Estimates from a network trained on simulations for materials that may not exist (not first-principles results)

trigonal Nb6Ta3Sn4C6 (P-3m1) | ML-r2SCAN | K0 171 GPa
cubic AgS2 (Pa-3), (110) slab | ML-r2SCAN | specific surface energy 0.41 J m⁻²
tetragonal CuSbGa4Se8 (P-42m), (101) slab, from the bulk band edges | ML-r²SCAN+rVV10 | E_vac − E_VBM 5.29 eV
tetragonal Sc4CoPd3 (P4/mmm) | ML-r2SCAN | formation energy per atom -0.76 eV per atom
tetragonal Zr3TaNi4 (P4/mmm), (103) slab | ML-r2SCAN | specific surface energy 1.91 J m⁻²
W (Im-3m), dilute Ga solute | ML-r2SCAN | dissolution energy from the elemental solute 0.75 eV
Ca4MgO5 (P3m1) | ML-r2SCAN | formation energy per atom -3.04 eV per atom
Ca2TiO4 (Pnma), La on Ca's site | ML-r²SCAN with HSE06 band edges (remark: further charges may be stable) | E(0/+) - E_VBM 4.74 eV